Estimates for ideal, clean interfaces

MgF2(110) (P42/mnm) on top of Sr2NI(0001) (R-3m) was studied in ML-r²SCAN+rVV10, where its ideal work of separation (W_sep) equals 0.28 J/m2. Within ML-r²SCAN+rVV10, Cd(0001) (P63/mmc) on top of AgGaS2(103) (I-42d) (remark: this method failed a lab check: work of separation) is found to have an ideal work of separation (W_sep) of 0.64 J/m2. Au(001) on C-ended Ti3AlC(001) (antiperovskite structure) was studied in ML-r²SCAN+rVV10 (remark: this method has passed no lab check, and failed one on pairs that react), where its separation work equals 2.75 J/m2. Within ML-r²SCAN+rVV10, ZrW2(111) (Fd-3m) on top of Cu(100) (Fm-3m) is found to have an ideal work of separation (W_sep) of 4.2 J/m2. Within ML-r²SCAN+rVV10, Mo(110) (Im-3m) on top of PtSi(011) (Pnma) is found to have an ideal work of separation (W_sep) of 3.72 J/m2. Within ML-r²SCAN+rVV10, PmPo(100) (Fm-3m) on top of LaTe(100) (Fm-3m) is found to have an ideal work of separation (W_sep) of 1.33 J/m2. FeNi(101) (P4/mmm) on top of Cu3Ge(100) (Pmmn) was studied in ML-r²SCAN+rVV10, where its ideal work of separation (W_sep) equals 3.68 J/m2. Co(10-10) (P63/mmc) on top of TiSi2(010) (Fddd) was studied in ML-r²SCAN+rVV10, where its ideal work of separation (W_sep) equals 4.19 J/m2. Within ML-r²SCAN+rVV10, SrZrO3(001) (Pnma) on top of CuGaTe2(110) (I-42d) is found to have an ideal work of separation (W_sep) of 0.81 J/m2. Sr(001)/Al2O3(11−20) (corundum type) was studied in ML-r²SCAN+rVV10 (remark: this method failed a lab check: a work of adhesion's change between two substrates), where its separation work equals 1.32 J/m2. Within ML-r²SCAN+rVV10, Ru(0001) (P63/mmc) on top of SrMoO4(101) (I41/a) (remark: this method failed a lab check: work of separation) is found to have an ideal work of separation (W_sep) of 0.68 J/m2. P6/mmm YGa2(10-11) on P63mc MoN(10-11) was studied in ML-r²SCAN+rVV10, where its ideal work of separation (W_sep) equals 3.11 J/m2. Within ML-r²SCAN+rVV10, Tl(0001)/TiAl-terminated antiperovskite-structured Ti3AlN(111) (remark: this method has passed no lab check, and failed one on pairs that react) is found to have a separation work of 1.85 J/m2. Within ML-r²SCAN+rVV10, SnTe(110) (Fm-3m) on top of LaAlO3(11-20) (R-3c) is found to have an ideal work of separation (W_sep) of 0.63 J/m2. Within ML-r²SCAN+rVV10, Fm-3m YP(100) on Pnma Ca2Ge(001) (remark: this method failed a lab check: work of separation) is found to have an ideal work of separation (W_sep) of 0.95 J/m2. Within ML-r²SCAN+rVV10, Hf5Ge3(0001) (P63/mcm) on top of Tb(0001) (P63/mmc) is found to have an ideal work of separation (W_sep) of 3.05 J/m2. Al5C3N(0001) (P63/mmc) on top of TlInS2(0001) (P63/mmc) was studied in ML-r²SCAN+rVV10, where its ideal work of separation (W_sep) equals 0.28 J/m2. Within ML-r²SCAN+rVV10, RuSe2(100) (Pa-3) on top of BaHCl(001) (P4/nmm) is found to have an ideal work of separation (W_sep) of 0.72 J/m2. Within ML-r²SCAN+rVV10, Pd(100) (Fm-3m) on top of Mo2N(001) (I41/amd) is found to have an ideal work of separation (W_sep) of 3.79 J/m2. Ni3P(101) (I-4) on top of LaZn5(0001) (P6/mmm) was studied in ML-r²SCAN+rVV10, where its ideal work of separation (W_sep) equals 3.01 J/m2. LuRh2(100) (Fd-3m) on top of InPO4(011) (Cmcm) was studied in ML-r²SCAN+rVV10 (remark: this method failed a lab check: work of separation), where its ideal work of separation (W_sep) equals 2.67 J/m2. TiW(100) (Fd-3m) [bcc (100)] on top of Ni3C(10-14) (R-3c) was studied in ML-r²SCAN+rVV10, where its ideal work of separation (W_sep) equals 5.14 J/m2. CrSi2(10-10) (P6222) on top of Cu2O(110) (Pn-3m) was studied in ML-r²SCAN+rVV10, where its ideal work of separation (W_sep) equals 3.08 J/m2. TiAl3(112) (I4/mmm) on top of HfO2(110) (Fm-3m) was studied in ML-r²SCAN+rVV10 (remark: this method failed a lab check: work of separation), where its ideal work of separation (W_sep) equals 1.54 J/m2. P4/mmm NbIr(101) on P21212 As2SO6(001) was studied in ML-r²SCAN+rVV10 (remark: this method failed a lab check: work of separation), where its ideal work of separation (W_sep) equals 1.66 J/m2. Within ML-r²SCAN+rVV10, F-43m GaN(111)A on Fm-3m ZrO2(111) is found to have an ideal work of separation (W_sep) of 2.11 J/m2. Within ML-r²SCAN+rVV10, Ta(110) (Im-3m) on top of Zr5Al3C(10-10) (P63/mcm) is found to have an ideal work of separation (W_sep) of 4.23 J/m2. CoSi2(110) (Fm-3m) on top of Ta2N(0001) (P-31m) was studied in ML-r²SCAN+rVV10, where its ideal work of separation (W_sep) equals 5.13 J/m2. FeNi(100) (P4/mmm) on top of VB2(10-11) (P6/mmm) was studied in ML-r²SCAN+rVV10, where its ideal work of separation (W_sep) equals 3.95 J/m2. Within ML-r²SCAN+rVV10, Ge(100) (Fd-3m) on top of MgB9N(10-11) (R-3m) is found to have an ideal work of separation (W_sep) of 2.03 J/m2. Within ML-r²SCAN+rVV10, Pm-3m YbHg(110) on Fm-3m Rb2TeCl6(110) (remark: this method failed a lab check: work of separation) is found to have an ideal work of separation (W_sep) of 1.75 J/m2. Within ML-r²SCAN+rVV10, P63/mmc CuS(0001) on F-43m GaN(111)A (remark: this method failed a lab check: work of separation) is found to have an ideal work of separation (W_sep) of 1.96 J/m2.